Machine-learning estimates for possibly hypothetical materials

[ML-DFT (r2SCAN)] largely disordered AlBa on amorphous ZrO2 (remark: a learned potential made the glass; this method failed a lab check): EWF = 3.52 eV
[ML-DFT (r2SCAN)] a-SiO2 with a W3Zr overlayer (remark: a learned potential made the glass; this method failed a lab check): EWF = 3.86 eV